Rough figures, taken from calculations and perturbed at random

Within approximate HSE06, the 1NN complex of the Ge_Si substitutional defect with substitutional B on the Si site in quartz (SiO2) [P3221] is found to have a E_B (neutral) of 0.08 eV.
Al on Zn's site next to Si on Zn's site in wurtzite ZnO was studied in approximate HSE06, where its binding energy for all-neutral constituents equals -0.8 eV.
One H atom in an interstitial position directly beside a single Sc atom replacing Al in w-AlN was studied in approximate HSE06, where its equilibrium binding energy at the valence band's top equals 0.39 eV.
Within approximate HSE06, an extra H atom between lattice sites next to N at a site normally held by C in diamond is found to have a binding energy in the neutral charge state of 3.53 eV.
Within approximate HSE06, In vacancy in CuAu-I ordered InGaAs2 [P-4m2] (an ordered alloy) (remark: v_In can rearrange into a lower defect; at or just beyond a band edge in HSE06) is found to have a ε(-2/-3) measured down from the conduction band edge of -0.29 eV.
Within approximate HSE06, the first-neighbour pair formed by substitutional Si on the Al site and the N_O substitutional defect in α-Al2O3 is found to have a binding energy of the complex formed via N_O(0) + Si_Al(+1) → N_O–Si_Al(+1) of 0.5 eV.
Within approximate HSE06, the Mg-on-Hf substitution directly beside substitutional La on the Hf site in Hf0.5Zr0.5O2 in hafnia's polar orthorhombic form, with Hf and Zr in alternate (001) planes is found to have a transition level for -1/-3 relative to the VBM of 1.78 eV.
Within approximate HSE06, B on Si's site next to C on Si's site in 4H-SiC is found to have a binding energy for B_Si(0) + C_Si(0) + h⁺ → B_Si–C_Si(+1) of 1.18 eV.
O interstitial in the -2 charge state in YF3 [Pnma] (orthorhombic) was studied in approximate HSE06, where its migration barrier (within the (1 0 0) plane) equals 0.96 eV.
Within approximate HSE06, Sn replacing a Hf atom paired with an O interstitial in m-HfO2 is found to have a neutral-state association energy of 0.42 eV.
Within approximate HSE06, La on Zr's site next to Mg on Zr's site in monoclinic ZrO2 (remark: the host may rearrange around La_Zr–Mg_Zr(+1); a lower state of La_Zr–Mg_Zr(+1) may be missing; the host may rearrange around La_Zr(+2); the host may rearrange around Mg_Zr(+2)) is found to have an equilibrium binding energy at the host's own trapped hole's level of 0.52 eV.
Phosphorus in place of one germanium atom beside fluorine in place of one oxygen atom in alpha-quartz GeO2 [P3121] was studied in approximate HSE06, where its binding energy for E_F pinned at mid-gap equals -0.38 eV.